Surrogate-model predictions

At the ML-predicted r2SCAN+rVV10 level, fcc Au(111) deposited on hexagonal YB2(11-20) shows a separation work of 2.86 J/m^2. At the ML-predicted r2SCAN+rVV10 level, α-Mg3Sb2(0001) deposited on cubic AgBr(110) shows a separation work of 1.02 J/m^2. At the ML-predicted r2SCAN+rVV10 level, P63/mmc Ta4AlC3(0001) on I4/mcm Hf2Ge(112) shows a separation work of 4.27 J/m^2. According to ML-predicted r2SCAN+rVV10, P6222 NbGe2(10-10) on P63/mmc C(0001) has a separation work of 0.8 J/m^2. At the ML-predicted r2SCAN+rVV10 level, WC-type MoP(0001) deposited on fcc Rh(111) shows a separation work of 5.57 J/m^2. According to ML-predicted r2SCAN+rVV10, cubic Yb(100) deposited on rock-salt NaH(100) (remark: this method failed a lab check: work of separation) has a separation work of 0.63 J/m^2. According to ML-predicted r2SCAN+rVV10, rhombohedral Ni3Se2(01-12) deposited on orthorhombic ZrGe2(021) has a separation work of 1.76 J/m^2. At the ML-predicted r2SCAN+rVV10 level, P4/mmm TiAl(110) on Pnma NiSi(011) shows a separation work of 3.02 J/m^2. According to ML-predicted r2SCAN+rVV10, cubic ZnSe2(110) deposited on orthorhombic Zn2SnO4(100) [spinel (110)] has a separation work of 1.21 J/m^2. According to ML-predicted r2SCAN+rVV10, hexagonal ZrB2(0001) deposited on cubic Ni3Ge(111) has a separation work of 4.75 J/m^2. At the ML-predicted r2SCAN+rVV10 level, C49 ZrSi2(001) deposited on cubic LaMg2(110) shows a separation work of 2.23 J/m^2. According to ML-predicted r2SCAN+rVV10, C49 ZrSi2(010) deposited on rhombohedral GeSb2Te4(0001) (remark: this method failed a lab check: work of separation) has a separation work of 1.6 J/m^2.